Within ML-r²SCAN, a RbC<sub>4</sub>O<sub>3</sub>N<sub>2</sub>H<sub>4</sub>I(11-3) slab [P2<sub>1</sub>/c] is found to have an ionization potential of 5.88 eV. Within ML-r²SCAN, a single sulfur impurity atom in Zn [I4/mmm] is found to have a ΔH<sub>sol</sub> (elemental solute reference) of 0.60 eV. Within ML-r2SCAN+rVV10, the BaBiO<sub>3</sub> (111)/ZnGeAs<sub>2</sub> (100) interface (remark: this method failed a lab check) is found to have an ideal work of separation (W<sub>sep</sub>) of 1.51 J m-2. Within ML-r²SCAN, a-Al<sub>0.55</sub>Ca<sub>0.45</sub>O<sub>x</sub> (remark: a learned potential made the glass) is found to have a dielectric constant κ (static) of 10.3.